crystal & space group & method & mean electron mass [electron masses] \\
\hline
CsI & Pm-3m & ML-r2SCAN+rVV10 & 0.4 \\
Al2Te2Se & Imm2 & ML-r2SCAN+rVV10 & 0.4 \\
Cs2KRb2NaCd6As6 & P63/mmc & ML-r2SCAN+rVV10 & 0.09 \\
SrZnUO5 & C2/c & ML-r2SCAN meta-GGA & 25 \\
Fe3(SmO3)2 & Pnnm & ML-r2SCAN+U & 0.9 \\
FrRbPa2As4 & C2/c & ML-r2SCAN+rVV10 & 7 \\
MgTiNiGeO6 & R-3 & ML-r2SCAN+U & 7 \\
CsAg2IBr2 & P21/m & ML-r2SCAN+rVV10 & 0.4 \\